Surrogate-model predictions

According to ML-r2SCAN, migration of the P interstitial in corundum Al2O3 (charge state +1) has a migration barrier of 2.06 eV.

According to estimated HSE06, interstitial H next to interstitial Mn in diamond cubic Si (Fd-3m) (remark: shallow levels aren't counted) has a transition level below conduction band (+1/0) of 0.47 eV.

According to ML-predicted HSE06, Ca substituting for Ga complexed with Be substituting for Ga in GaSb-I (remark: shallow levels aren't counted) has a transition level above valence band (-1/-2) of 0.18 eV.

According to ML-HSE06, Ca on Si's site next to Zr on Si's site in α-quartz SiO2 (P3221) (remark: shallow levels aren't counted) has a transition level above valence band (+1/0) of 0.65 eV.

According to ML-estimated HSE06, Hf on In's site next to Si on Ga's site in CuAu-I ordered InGaAs2 (P-4m2) (an ordered alloy) has a binding energy (positive if they attract) (Fermi level at mid-gap) of -0.28 eV.

At the ML-HSE06 level, Ti substituting for Si complexed with Sn substituting for Si in 4H-SiC shows a binding energy (positive if they attract) (Sn_Si(0) + Ti_Si(0) → Sn_Si–Ti_Si(0)) of -0.01 eV.

According to ML-predicted HSE06, Ti substituting for Mo complexed with Ta substituting for Mo in molybdenite (MoS2) (No. 194) has a binding energy (positive if they attract) (Ta_Mo(-1) + Ti_Mo(-1) → Ta_Mo–Ti_Mo(-2)) of -0.48 eV.

According to ML-predicted HSE06, migration of the Na interstitial in rhombohedral LiTaO3 (charge state +1) has a migration barrier of 1.54 eV.

At the ML-HSE06 level, Te substituting for N complexed with La substituting for Ga in alpha-GaN shows a binding energy (positive if they attract) (La_Ga(0) + Te_N(+2) → La_Ga–Te_N(+2)) of 0.33 eV.

At the ML-HSE06 level, interstitial Ni complexed with a Te substitutional in diamond-cubic Ge shows a binding energy (positive if they attract) (Te_Ge(+2) + Ni_i(0) + e⁻ → Te_Ge–Ni_i(+1)) of -0.01 eV.

At the surrogate HSE06 level, interstitial Cu complexed with Ti substituting for Hf in monoclinic HfO2 (No. 14) shows a binding energy (positive if they attract) (Ti_Hf(-1) + Cu_i(0) → Ti_Hf–Cu_i(-1)) of 0.85 eV.

According to ML-estimated HSE06, Ta substituting for Si complexed with C substituting for Si in beta-Si3N4 (No. 176) (remark: shallow levels aren't counted) has a transition level above valence band (+2/+1) of 0.03 eV.

At the surrogate HSE06 level, Ga on Zr's site next to Mo on Zr's site in monoclinic ZrO2 (P21/c) shows a binding energy (positive if they attract) (Ga_Zr(-1) + Mo_Zr(0) → Ga_Zr–Mo_Zr(-1)) of 0.15 eV.

According to ML-predicted HSE06, Ti substituting for Si complexed with Cd substituting for Zr in zircon-type ZrSiO4 (remark: shallow levels aren't counted) has a transition level above valence band (0/-1) of 0.91 eV.

According to surrogate r2SCAN, migration of the B interstitial in orthorhombic YF3 (charge state -1) has a migration barrier of 1.05 eV.

According to ML-estimated r2SCAN, the S–vacancy pair moving on the C sublattice in diamond-cubic C (charge state +2) has a migration barrier of 8.11 eV.

According to ML-HSE06, Sb substituting for Zn complexed with Cd substituting for Zn in B4 ZnO has a binding energy (positive if they attract) (between neutral defects) of 0.16 eV.

At the estimated HSE06 level, migration of the Hf interstitial in zincblende ZnTe (charge state +4) shows a migration barrier of 1.67 eV.

According to ML-predicted HSE06, a Ge vacancy defect complexed with W substituting for Ge in alpha-quartz GeO2 (No. 152) has a binding energy (positive if they attract) (between neutral defects) of 3.43 eV.

According to ML-HSE06, interstitial Ni complexed with interstitial Be in hexagonal La2O3 (No. 164) has a binding energy (positive if they attract) (between neutral defects) of 0.34 eV.

At the ML-predicted HSE06 level, Si substituting for Cd complexed with F substituting for Te in zincblende CdTe shows a binding energy (positive if they attract) (F_Te(+1) + Si_Cd(+2) → F_Te–Si_Cd(+3)) of -0.14 eV.

According to ML-HSE06, Zr substituting for Ga complexed with Be substituting for Zn in indium gallium zinc oxide InGaZnO4 (No. 10) (ordered alloy phase) has a binding energy (positive if they attract) (Be_Zn(0) + Zr_Ga(+1) → Be_Zn–Zr_Ga(+1)) of 0.17 eV.

At the estimated HSE06 level, interstitial vanadium complexed with a N antisite on the O site in Si2N2O (No. 36) (remark: shallow levels aren't counted) shows a transition level above valence band (-1/-2) of 6.18 eV.

According to surrogate HSE06, Sr substituting for B complexed with Na substituting for B in cubic BAs has a binding energy (positive if they attract) (Na_B(0) + Sr_B(+1) → Na_B–Sr_B(+1)) of 1.28 eV.

According to surrogate HSE06, the Zr–vacancy pair moving on the Zn sublattice in zincblende ZnS (charge state -1) has a migration barrier of 1.64 eV.

According to ML-HSE06, interstitial N complexed with W substituting for Si in zircon-type HfSiO4 has a binding energy (positive if they attract) (between neutral defects) of 2.89 eV.

At the ML-HSE06 level, interstitial Na complexed with Ge substituting for Ga in monoclinic Ga2O3 shows a binding energy (positive if they attract) (Ge_Ga(+1) + Na_i(+1) → Ge_Ga–Na_i(+2)) of -0.37 eV.

According to ML-predicted r2SCAN, the C–vacancy pair moving on the P sublattice in zincblende GaP (charge state +2) has a migration barrier of 2.45 eV.

According to ML-predicted HSE06, interstitial H complexed with interstitial Fe in anatase TiO2 has a binding energy (positive if they attract) (Fe_i(+1) + H_i(+1) → Fe_i–H_i(+2)) of -0.07 eV.

According to ML-HSE06, Si substituting for O complexed with Fe substituting for Hf in ordered Hf0.5Zr0.5O2 (No. 7) (ordered alloy phase) (remark: shallow levels aren't counted) has a transition level above valence band (+4/+2) of 2.5 eV.

According to ML-predicted r2SCAN, the Ta–vacancy pair moving on the Si sublattice in C54 TiSi2 has a migration barrier of 1.88 eV.

At the ML-predicted HSE06 level, Cd substituting for In complexed with Ba substituting for In in zincblende InP (No. 216) (remark: shallow levels aren't counted) shows a transition level above valence band (-1/-2) of 0.7 eV.